Calculated results with some random noise added

| compound | case | theory | remark | result |
|---|---|---|---|---|
| zinc-blende GaP | Ta_int^+2, unpaired electrons: 3 | approximate HSE06 | If the spin changes on the way, to 1 unpaired electrons, the barrier in r2SCAN could be as low as 1.89 eV; If the spin changes on the way, to 1 unpaired electrons, the barrier in HSE06 could be as low as 2.06 eV | hopping barrier for long-range diffusion (in all three dimensions) 1.98 eV |
| diamond | C-site Se with an adjacent C vacancy, q = 0 | approximate r2SCAN | r2SCAN's barrier changed by +0.40 eV from the smaller supercell to the larger, so it may not be converged in the cell's size; The program warned of excitonic_instability at the lowest form or on the highest hop, so an electronic state may not be the lowest; At the highest saddle the closed shell isn't the lowest electronic state | migration barrier (in all three dimensions) 9.25 eV |